K$_{2}$Ca(TeO$_{3}$)$_{2}$ (R$\bar{3}$m) by ML-DFT-r2SCAN → energy of cohesion 4.13 eV atom⁻¹
Y$_{8}$Si$_{5}$B$_{14}$Pt$_{21}$ (P6/mmm) by ML-DFT-r2SCAN → product of electrical resistivity ρ and carrier mean free path λ 24.3 ×10⁻¹⁶ Ω m²